A machine-learned model estimated all of the following values to approximate the stated functional; they are not calculations or measurements. Some random noise has been added.

Result for a film of Pt(111) on delafossite-structured PdCoO2(01-12) with nitrogen impurities at 6.8e14 cm⁻² at the interface (remark: not checked against measurements), ML-r2SCAN level, relaxed work of adhesion: 0.9 J/m^2.
For interstitial Co next to interstitial Ta in Cu2O (Pn-3m), the Eb (positive = bound) for neutral pair from neutral constituents at the ML-HSE06 level of theory is 1.8 eV.
With exchange and correlation described by ML-HSE06, the incremental interstitial binding energy for the fluorine interstitial added to a complex of one vacancy and four N on adjoining lattice sites in diamond cubic Si (Fd-3m) (remark: all defects neutral) is 1.78 eV.
Applied to an antimony–arsenic defect pair (Sb_N–As_N) in beta-Si₃N₄, ML-HSE06 gives the binding energy (positive if they attract) (between neutral defects) as 0.7 eV.
For an interface between a-HfO2 and Ge(001) containing a single niobium interstitial (remark: an idealized interface; a learned potential made the glass), the dopant segregation energy (positive if the dopant prefers the semiconductor interior to every interface site) expected from ML-r2SCAN is -3.4 eV.
Note on a layer of Au(001) on a substrate of scheelite-structured CaMoO4(001) with an amount of hydrogen equivalent to 1/4 ML sandwiched between them (remark: this method failed a lab check: a work of adhesion's change between two substrates): relaxed separation work with ML-r²SCAN+rVV10 is 0.50 J/m^2.
Applied to the sulfur interstitial at the junction of Re and Si(111) (remark: an idealized interface), ML-r2SCAN gives the segregation energy (energy change on moving the dopant from inside the semiconductor to its most stable interface site) as -1.64 eV.
The ML-r2SCAN interfacial work of separation for the Cu(111)/BaO-terminated cubic perovskite-structured BaZrO3(001) junction incorporating 11.4 chlorine atoms per square nanometre (remark: not checked against measurements) is 0.8 J/m^2.
If ML-r2SCAN is used for boron at a site normally held by Si at the junction of Hf5Ge3 (Mn5Si3 type) and SiGe(110) (remark: an idealized interface), the resulting solute segregation energy (energy with the dopant at its preferred interface site less that with it in the semiconductor) is -0.90 eV.
